Cu (111)/fluorite-type ThO2 (111); ML-r2SCAN+rVV10 with HSE06 band edges; Schottky barrier height for electrons: 2.56 eV
Au (111)/GeO2 (101) (rutile type); ML-r2SCAN+rVV10 with HSE06 band edges; Schottky barrier height for electrons: 0.58 eV
Ni(001) on YTaO4(010) (M′-fergusonite structure); ML-r2SCAN+rVV10 with HSE06 band edges; Schottky barrier height for electrons: 1.24 eV
RuAl (110)/SiO2 (111) (α-cristobalite type); ML-r2SCAN+rVV10 with HSE06 band edges; Schottky barrier height for electrons: 4.49 eV
Be (0001)/rock salt-type LiF (001); ML-r2SCAN+rVV10 with HSE06 band edges; Schottky barrier height for electrons: 6.68 eV
Bi (0001)/Sr-terminated orthorhombic perovskite-type SrHfO3 (101); ML-r2SCAN+rVV10 with HSE06 band edges; Schottky barrier height for electrons: 3.53 eV
Rh(111) on LaInO3(001) (orthorhombic perovskite structure); ML-r2SCAN+rVV10 with HSE06 band edges; Schottky barrier height for electrons: 1.85 eV
Cu (001)/orthorhombic perovskite-type LaScO3 (010); ML-r2SCAN+rVV10 with HSE06 band edges; Schottky barrier height for electrons: 3.08 eV